Estimates, from a fitted model

Columns: ML-estimated direct gap [electron volts]; ML-estimated Debye temperature θ_D [K]
La2SSe2 2.15, 248
TmBaCuSe3 2.18, 222
Al0.04Ga1.96O3 (space group C2/m) 5.11, 564
Sr3Sm2Mo2N8 2.47, 349
(CNa3PNa3)3Bi2I9 2.34, 168
BiS0.33Se0.67I 1.39, 130
Ca3La2Co4O12 1.91, 455
ZnGe2Se4S 2.36, 214
K2TeWSe7 1.68, 147
CsTaO3 4.35, 264
YbSc2O4 2.32, 525
Si3TeAs3 1.46, 270
Rb2AgBiBr2.97I3.03 (space group Fm-3m) 2.29, 126
TlSb3Br10 2.84, 121
IrSi3Sb3 1.10, 332
DyYS3 2.16, 299